Within ML-r2SCAN, monoclinic Ga7O2N5 (#12) is found to have a plasmonic figure of merit −ε′/ε″ at 633 nm of 0.00.
Within ML-r2SCAN, hexagonal intermetallic MgAg15 (#187) is found to have a plasmonic figure of merit −ε′/ε″ at 633 nm of 5.96.
Within ML-r2SCAN, tetragonal intermetallic La2ZnW7 (#99) is found to have a plasmonic figure of merit −ε′/ε″ at 633 nm of 0.05.
GaInPtAu (F-43m) was studied in ML-r2SCAN, where its plasmonic figure of merit −ε′/ε″ at 633 nm equals 0.62.
Within ML-r2SCAN, orthorhombic intermetallic Zn4Re6Ir2Au (#71) is found to have a plasmonic figure of merit −ε′/ε″ at 633 nm of 0.03.
Within ML-r2SCAN, ScRh2AgGa2 (P-3m1) is found to have a plasmonic figure of merit −ε′/ε″ at 633 nm of 0.19.
Within ML-r2SCAN, tetragonal Si2Rh4Pt2B (#139) is found to have a plasmonic figure of merit −ε′/ε″ at 633 nm of 0.02.
tetragonal intermetallic ScMg14In (#123) was studied in ML-r2SCAN, where its plasmonic figure of merit −ε′/ε″ at 633 nm equals 1.72.
Within ML-r2SCAN, orthorhombic Ba3Ca6Yb3Ni10As20 (#65) is found to have a plasmonic figure of merit −ε′/ε″ at 633 nm of 0.03.
monoclinic hafnium boride Hf5B2 (#12) was studied in ML-r2SCAN, where its plasmonic figure of merit −ε′/ε″ at 633 nm equals 0.07.
Within ML-r2SCAN, monoclinic intermetallic Tc3Mo7 (#12) is found to have a plasmonic figure of merit −ε′/ε″ at 633 nm of 0.04.
Within ML-r2SCAN, orthorhombic intermetallic La3Cu3Pd8 (#71) is found to have a plasmonic figure of merit −ε′/ε″ at 633 nm of 0.02.
trigonal intermetallic AlZnGa16Cu12 (#162) was studied in ML-r2SCAN, where its plasmonic figure of merit −ε′/ε″ at 633 nm equals 0.82.
monoclinic LaZrTi2Ga5Co2 (#5) was studied in ML-r2SCAN, where its plasmonic figure of merit −ε′/ε″ at 633 nm equals 0.00.
orthorhombic Ba3LaMg3Sc4Pt8Se (#55) was studied in ML-r2SCAN, where its plasmonic figure of merit −ε′/ε″ at 633 nm equals 0.22.
WPt9Cu2 (P4/mmm) was studied in ML-r2SCAN, where its plasmonic figure of merit −ε′/ε″ at 633 nm equals 0.44.